Surrogate-model predictions

estimated HSE06 predicts that the Cu_i defect with the Zr_B substitutional defect as its nearest neighbour in zinc-blende BAs has a complex binding energy for total charge +2 of -0.1 eV.
surrogate HSE06 predicts that the nearest-neighbour pair of interstitial F and Te at a site normally held by As in B3 AlAs has a binding energy of the complex formed via Te_As(+1) + F_i(+1) → Te_As–F_i(+2) of -0.32 eV.
ML-HSE06 predicts that a nearest-neighbor pair of a Cl_C substitution and substitutional boron on the carbon sublattice in diamond has a binding energy of the -1 complex of 1.14 eV.
estimated HSE06 predicts that the S_O-Sr_Si pair in α-quartz SiO2 has a binding energy (positive if they attract) (Fermi level at mid-gap) of 1.52 eV.
ML-estimated HSE06 gives As in place of one O atom paired with an O_i interstitial in monoclinic HfO2 a binding energy (positive if they attract) (As_O(-1) + O_i(-2) → As_O–O_i(-3)) of 0.07 eV.
ML-estimated HSE06 gives a nearest-neighbor pair of antimony on the silicon site and a Ga_Si substitution in ZrSiO4 [I41/amd] a complex binding energy for total charge +1 of 0.1 eV.
ML-estimated HSE06 gives the B_Zr-N_O pair in monoclinic ZrO2 a binding energy evaluated at the host's own trapped hole's level of 3.36 eV.
ML-predicted HSE06 gives Nb on Ga's site next to interstitial F in β-Ga2O3 [C2/m] a complex binding energy, Nb_Ga(+1) + F_i(-1) → Nb_Ga–F_i(0) of 0.83 eV.